Learned estimates of DFT results (not first-principles results)

ML-r2SCAN+U shifted to the HSE06 gap predicts that In2MoO8U (Cmmm, No. 65) has a photon energy at which the direct absorption coefficient reaches 1 μm⁻¹ of 2.22 eV.

ML-r2SCAN predicts that NiCoGe2 (P21/m) has a cell volume per atom of 13.2 Å³ per atom.

ML-r2SCAN gives Ag2MgS4Si (I222, No. 23) a max. longitudinal piezo voltage constant g of 100 mV m/N.

ML-r2SCAN predicts that Cu4MnSc2Ti (P4/mmm, No. 123) has an imaginary permittivity ε″ at 633 nm of 11.3.

ML-r2SCAN gives Pd4YZn8 (P4/mmm, No. 123) an Im ε_inter at ħω = 1.5 eV of 15.8.

ML-r2SCAN+U+rVV10 and HSE06 gives B2F8O (P1, No. 1) an absolute value of the hydrostatic piezoelectric modulus d_h of 3.61 pC/N.

ML-r2SCAN+U predicts that DyRu16O44 (P1) (remark: 4f levels left out) has a predicted direct band gap deformation potential ∂E_g,dir/∂ln V of 0.25 eV.

ML-r2SCAN gives Ge4Ni4Sc2Th (Immm, No. 71) an elastic stiffness constant C13 of 82 GPa.

ML-r2SCAN gives BCoLuNi3 (P6/mmm, No. 191) a Fermi-level spin polarization magnitude of 1.0 %.

ML-r2SCAN and HSE06 predicts that Cu3Ni2O24Y11 (P-1, No. 2) has a wavenumber of the highest-lying longitudinal polar phonon of 714 cm-1.

ML-r2SCAN predicts that In2LaPt (Cmcm, No. 63) has an unscreened free-carrier plasma energy ħω_p of 3.57 eV.

ML-r2SCAN + SOC predicts that Cs4Ni3Rb2Se2Te4 (P21, No. 4) has a r2SCAN-calculated gap including spin-orbit effects of 0.72 eV.

ML-r2SCAN+rVV10 and r2SCAN gives Bi2Mg2S7SiTe2 (P-1, No. 2) an e⁻ polaron eff. mass of 0.54 m_0.

ML-r2SCAN gives Au2GaNi4V (P4/mmm, No. 123) a cell volume per atom of 13.0 Å³ per atom.

ML-HSE06 + SOC gives the InxAl1−xSb (x = 0.625)/MgTe heterojunction (substrate: GaSb(110)) a predicted energy gap of MgTe of 2.61 eV.

ML-r2SCAN+rVV10 predicts that Ag2NbPS8 (P1, No. 1) has an elastic stiffness constant C33 of 37 GPa.